These calculated values have been blurred a little, so none is exact.

This section concerns the Mo0.75W0.25Se2/SnS vdW heterojunction, whose electron barrier from the lower sheet into the upper in approximate r2SCAN+rVV10 with HSE06 band edges is about -0.55 eV.
Question: For a Σ11(113) grain boundary in Cu with C in hole 1 and C in hole 3, in a 3-fold cell, what is the segregation energy per defect in approximate HSE06 (VASP, on a learned potential's structure, coarse mesh)? Answer: about -1.16 eV.
As for B in place of Al or Ga at the interface of Al0.5Ga0.5As on GaAs(001) (1.56×10¹⁴ per cm²), the shift of the band offsets (Al0.5Ga0.5As less GaAs) with approximate HSE06 comes out at 0.00 eV.
According to approximate HSE06, the migration barrier (in all three dimensions) for Cl_i diffusion in bixbyite Y2O3 (+1 charge state) equals 1.5 eV.
The approximate HSE06 top of the highest hop in which the guest moves for diffusion of silicon-site sulfur via silicon vacancies in 3C-SiC (neutral, unpaired electrons: 2) is 1.2 eV.
This section concerns diffusion of gallium-site magnesium via gallium vacancies in β-Ga2O3 (-4 charge state) (remark: The guest and the vacancy have formal charges of one sign, so they may repel, and be kept together only by the definition), whose top of the highest hop in which the guest moves in approximate HSE06 is 2.2 eV.
Approximate r2SCAN+rVV10 with HSE06 band edges predicts the hole barrier from the lower sheet into the upper for the HfS2/ZrS3 vdW heterojunction (remark: this method failed a lab check: barrier for holes) to be about 0.48 eV.
The transition level above valence band (-1/-2) for the (Te_As–v_In) defect complex in CuAu-type In0.5Ga0.5As (long-range-ordered alloy), according to approximate HSE06, is 0.39 eV.
The table lists the approximate HSE06 binding energy (positive if they attract) (between neutral defects) for the (Nb_Sn–Sb_Sn) defect complex in rutile SnO2 (P42/mnm) as 0.0 eV.
The conduction offset (film less substrate) that approximate r2SCAN+rVV10 with HSE06 band edges assigns to P-421m BaS3(100) on P-4m2 CdZnTe2(100) [zincblende (110)] is about -0.01 eV.
Approximate PBE0 puts the transition level above valence band (+2/+1) for B on Mg's site next to a vacancy of Mg in MgO (Fm-3m) at 0.4 eV.
If approximate HSE06 is used for the (S_O–Sr_Hf) defect complex in baddeleyite-type HfO2 (remark: S_O–Sr_Hf(+4) may not be converged), the resulting metastable transition level below conduction band (+4/+3) is 3.62 eV.
Density functional theory with approximate r²SCAN puts the upper bound on the migration barrier (in all three dimensions) for Ga_i diffusion in aluminum nitride AlN (+3 charge state) at about 1.45 eV.
The approximate r²SCAN top of the highest hop in which the guest moves for Ga migration by the vacancy mechanism in TaN (P-6m2, WC-type, on Ta's site, paired with a vacancy of Ta) is about 0.91 eV.
The approximate r²SCAN number for the transition level above valence band (-2/-3) of the (Ga_Hf–Ti_Hf) defect complex in monoclinic ordered Hf0.5Zr0.5O2 (Pc, long-range-ordered alloy) is about 4.2 eV.
Our approximate r2SCAN (Ansatz, on a learned potential's structure, mesh ang: 32, spin orbit: True) estimate of the segregation energy per defect for the W Σ9(114) grain boundary (structure 2) with substitutional Cl at the loose site is about -3.0 eV.
The approximate r²SCAN data give the vacancy formation energy for diffusion of copper-site silicon via copper vacancies in Cu as about 1.2 eV.
